Formula	Symmetry	Case	Theory	Remark	Result
Pb(001)–B-terminated ZrB₂(0001) interface	-	-	ML-r²SCAN+rVV10	this method failed a lab check	work of separation 2.16 J/m²
monoclinic SnCu₂CaO₄(100) slab	C2/m, #12	-	an ML model of the study of adsorption in HSE06 (starting from r²SCAN's structures)	-	adsorption energy of CO by HSE06 -0.50 eV
trigonal Al₃CsSi₂F₁₈	P3m1, #156	-	ML-r²SCAN and HSE06	-	electronic permittivity 1.86
monoclinic TiV₄S₅	Pm, #6	-	ML-r²SCAN+U	-	predicted band gap 0.21 eV
orthorhombic BiSnCa₂Sb	Pmmn, #59	-	ML-r²SCAN+rVV10	-	energy of formation -0.74 eV per atom
MnPt4	R-3m	(0001) surface	ML-r²SCAN	-	work function 5.46 eV
Pb(111)–B-terminated W₂B(001) interface	-	-	ML-r²SCAN+rVV10	this method failed a lab check	work of separation 1.47 J/m²
tetragonal TmLuO₄	I4̄, #82	for T = 300 K	ML-r²SCAN	-	isotopically pure lattice thermal conductivity 13.5 W/(m K)